Estimates for ideal, clean interfaces

Calculations on a tetragonal TiGa₃ (112)/NaCl-type LuN (100) stack with ML-predicted r2SCAN+rVV10 (remark: this method failed a lab check: work of separation) yield an ideal work of separation of 1.34 J/m2. With ML-predicted r2SCAN+rVV10, we obtain for Pmmn RuB2(110) on P21/c HfO2(11-1) (remark: this method failed a lab check: work of separation) an ideal work of separation of 1.46 J/m2. With ML-predicted r2SCAN+rVV10, we obtain for a rhombohedral KNdS₂ (0001)/cubic Xe (111) stack an ideal work of separation of 0.13 J/m2. With ML-predicted r2SCAN+rVV10, we obtain for a cubic LaPd₃ (100)/rhombohedral Sb₂Te₂Se (0001) stack (remark: this method failed a lab check: work of separation) an ideal work of separation of 1.41 J/m2.